Surrogate-model predictions

Within estimated HSE06, C replacing an Al atom paired with a Ge_Al substitution in w-AlN is found to have a reaction energy gain for C_Al(-1) + Ge_Al(+1) → C_Al–Ge_Al(0) of 1.01 eV.
Within ML-HSE06, the first-neighbour pair formed by Zr at a site normally held by Si and Ti occupying one Si site in β-Si3N4 is found to have a charge-conserving binding energy for Ti_Si(-1) + Zr_Si(-2) → Ti_Si–Zr_Si(-3) of -0.39 eV.
The nearest-neighbour configuration of a single C interstitial and the Cu_Hf substitutional defect in HfO2 (Pca21) was studied in surrogate HSE06, where its binding energy of the pair in charge state +2 equals 3.15 eV.
Cd on the In sublattice and a single P atom replacing Ga on neighbouring sites in crystalline InGaZnO4, with Ga and Zn ordered in rows was studied in ML-HSE06, where its reaction energy gain for Cd_In(-1) + P_Ga(+2) → Cd_In–P_Ga(+1) equals 0.75 eV.
Within ML-HSE06, Hf substituting for Ca paired with a K atom occupying a Ca site in CaF2 (Fm-3m) is found to have an energy released by the reaction Hf_Ca(0) + K_Ca(-1) → Hf_Ca–K_Ca(-1) of 0.26 eV.
The nearest-neighbour pair of an extra Li atom between lattice sites and Ag occupying one Ga site in β-Ga2O3 was studied in ML-HSE06, where its binding energy (positive if they attract) (between neutral defects) equals 3.52 eV.
Within ML-predicted HSE06, the P_O-Sn_Zn pair in wurtzite ZnO is found to have a binding energy with pair and constituents neutral of 2.49 eV.
The nearest-neighbour configuration of one F atom in an interstitial position and substitutional Sn on the Ga site in wurtzite GaN (P63mc) was studied in ML-predicted HSE06, where its binding energy evaluated at the valence band's top equals -0.59 eV.
Ca on the Si sublattice in the first coordination shell of Zr substituting for Si in α-quartz SiO2 (P3221) was studied in ML-predicted HSE06, where its binding energy at E_F = the conduction band's bottom equals -0.28 eV.
Within ML-predicted HSE06, one As atom in place of a host Sn atom and Mg occupying one Sn site side by side in litharge-type SnO is found to have a Fermi-level-dependent binding energy at the conduction band's bottom of 0.36 eV.
A complex of Be in place of one La atom and a Cl_O substitution in hexagonal La2O3 was studied in ML-predicted HSE06, where its binding energy (positive if they attract) (Fermi level at mid-gap) equals 1.41 eV.
A C_As substitution paired with a Mn_In substitution in CuAu-I ordered InGaAs2 (an ordered alloy) was studied in ML-estimated HSE06, where its reaction energy gain for C_As(-1) + Mn_In(-1) → C_As–Mn_In(-2) equals -0.47 eV.